Neural-network predictions (not calculations)

We ran ML-HSE06 with spin–orbit coupling on In0.0625Ga0.9375N/In0.0625Al0.8125Ga0.125N on Cd0.0625Zn0.9375O(0001) (remark: this method failed a lab check) and found that its hole barrier from the first layer into the second is 0.39 eV.

When the Ge0.375Si0.625/AlP0.25As0.75 interface on Si0.5Ge0.5(001) is calculated with ML-HSE06 with spin–orbit coupling (remark: this method failed a lab check), the hole barrier from the first layer into the second is 0.68 eV.

We ran ML-HSE06 with spin–orbit coupling on the InSb0.5As0.5/Al0.5In0.5P interface on AlAs0.625Sb0.375(110) (remark: this method failed a lab check) and found that its hole barrier from the first layer into the second is 1.41 eV.

When Al0.125Ga0.875As0.5625Sb0.4375/AlAs0.5625Sb0.4375 on InP(001) is calculated with ML-HSE06 with spin–orbit coupling (remark: this method failed a lab check), the hole barrier from the first layer into the second is 0.42 eV.

When In0.1875Ga0.8125Sb/In0.3125Al0.6875As on GaSb(001) is calculated with ML-HSE06 with spin–orbit coupling (remark: this method failed a lab check), the hole barrier from the first layer into the second is 0.78 eV.

When the Al0.1875In0.8125Sb/GaSb interface on In0.25Ga0.75Sb(001) is calculated with ML-HSE06 with spin–orbit coupling (remark: this method failed a lab check), the hole barrier from the first layer into the second is 0.02 eV.

We ran ML-HSE06 with spin–orbit coupling on Cd0.3125Mg0.6875Se/Hg0.375Mg0.625Se on InP(110) (remark: this method failed a lab check) and found that its hole barrier from the first layer into the second is -0.39 eV.

When the Hg0.5Zn0.5Se0.5Te0.5/Al0.75In0.25As interface on GaSb(001) is calculated with ML-HSE06 with spin–orbit coupling (remark: this method failed a lab check), the hole barrier from the first layer into the second is 0.02 eV.

We ran ML-HSE06 with spin–orbit coupling on Ge0.9375Sn0.0625/Si0.96875Sn0.03125 on GaSb(001) (remark: this method failed a lab check) and found that its hole barrier from the first layer into the second is 0.42 eV.

When the In0.125Al0.8125Ga0.0625P/Ga0.6875Al0.3125As interface on GaAs(001) is calculated with ML-HSE06 with spin–orbit coupling (remark: this method failed a lab check), the hole barrier from the first layer into the second is -0.66 eV.

When the In0.1875Al0.0625Ga0.75As/Al0.6875Ga0.3125As0.75Sb0.25 interface on GaAs(001) is calculated with ML-HSE06 with spin–orbit coupling (remark: this method failed a lab check), the hole barrier from the first layer into the second is -0.03 eV.

We ran ML-HSE06 with spin–orbit coupling on the GaP0.8125As0.1875/GaSb0.125As0.875 interface on InAs(001) (remark: this method failed a lab check) and found that its hole barrier from the first layer into the second is -0.20 eV.

When the Al0.875Ga0.125As0.6875P0.3125/Ga0.375Al0.625As interface on In0.375Ga0.625P(001) is calculated with ML-HSE06 with spin–orbit coupling (remark: this method failed a lab check), the hole barrier from the first layer into the second is -0.32 eV.

We ran ML-HSE06 with spin–orbit coupling on the In0.3125Ga0.6875As0.25Sb0.75/MgSe interface on InAs0.625P0.375(001) (remark: this method failed a lab check) and found that its hole barrier from the first layer into the second is 2.35 eV.

We ran ML-HSE06 with spin–orbit coupling on the Ga0.875Al0.125As/Ga0.0625Al0.9375As interface on GaAs(110) (remark: this method failed a lab check) and found that its hole barrier from the first layer into the second is 0.48 eV.

We ran ML-HSE06 with spin–orbit coupling on GaAs0.125P0.875/Al0.375Ga0.625As on GaAs(001) (remark: this method failed a lab check) and found that its hole barrier from the first layer into the second is -0.02 eV.

We ran ML-HSE06 with spin–orbit coupling on the In0.5625Ga0.4375As0.6875Sb0.3125/Al0.75In0.25As interface on InP(110) (remark: this method failed a lab check) and found that its hole barrier from the first layer into the second is 0.77 eV.

We ran ML-HSE06 with spin–orbit coupling on the In0.125Al0.5625Ga0.3125N/Mg0.125Cd0.125Zn0.75O interface on Al0.5625Ga0.4375N(0001) (remark: this method failed a lab check) and found that its hole barrier from the first layer into the second is -0.30 eV.

We ran ML-HSE06 with spin–orbit coupling on the Ga0.5In0.5As/Ga0.5625In0.4375As interface on InP(001) (remark: this method failed a lab check) and found that its hole barrier from the first layer into the second is -0.02 eV.

We ran ML-HSE06 with spin–orbit coupling on Si0.84375Ge0.15625/Al0.6875Ga0.3125P on Ge(110) (remark: this method failed a lab check) and found that its hole barrier from the first layer into the second is 0.72 eV.

When the GaAs/Cd0.6875Zn0.3125Se interface on InP(001) is calculated with ML-HSE06 with spin–orbit coupling (remark: this method failed a lab check), the hole barrier from the first layer into the second is 0.92 eV.

When In0.3125Ga0.6875As/Al0.5Ga0.5As0.25Sb0.75 on Al0.5Ga0.5As0.25Sb0.75(001) is calculated with ML-HSE06 with spin–orbit coupling (remark: this method failed a lab check), the hole barrier from the first layer into the second is -0.11 eV.

We ran ML-HSE06 with spin–orbit coupling on the Ga0.625In0.375As/Ga0.8125In0.1875As interface on InP(001) (remark: this method failed a lab check) and found that its hole barrier from the first layer into the second is -0.06 eV.

When the AlAs0.25P0.6875Sb0.0625/AlP0.375As0.625 interface on GaP0.9375Sb0.0625(001) is calculated with ML-HSE06 with spin–orbit coupling (remark: this method failed a lab check), the hole barrier from the first layer into the second is 0.07 eV.